Machine-learning estimates, not calculations

At the ML-predicted r²SCAN+rVV10 level, tetragonal RuO2(100) deposited on cubic BN(110) (remark: this method failed a lab check: work of separation) shows an ideal work of separation of 1.14 J/m².

According to ML-predicted r²SCAN+rVV10, Fm-3m KCl(110) on Fm-3m Xe(111) has an ideal work of separation of 0.12 J/m².

At the ML-predicted r²SCAN+rVV10 level, rhombohedral RbHoSe2(0001) deposited on monoclinic Bi2O3(010) shows an ideal work of separation of 0.37 J/m².

According to ML-predicted r²SCAN+rVV10, tetragonal GeO2(100) deposited on orthorhombic BaCeO3(010) has an ideal work of separation of 1.14 J/m².

At the ML-predicted r²SCAN+rVV10 level, P4/mmm TiAl(001) on P-3m1 HfTe2(0001) shows an ideal work of separation of 1.81 J/m².

According to ML-predicted r²SCAN+rVV10, cubic Ni(110) deposited on tetragonal Ba3SiO5(001) (remark: this method failed a lab check: work of separation) has an ideal work of separation of 1.39 J/m².

At the ML-predicted r²SCAN+rVV10 level, tetragonal W5Si3(100) deposited on trigonal BaMg2Bi2(10-11) (remark: this method failed a lab check: work of separation) shows an ideal work of separation of 1.42 J/m².

According to ML-predicted r²SCAN+rVV10, tetragonal BaO2(110) deposited on cubic CdSe(111)A has an ideal work of separation of 0.5 J/m².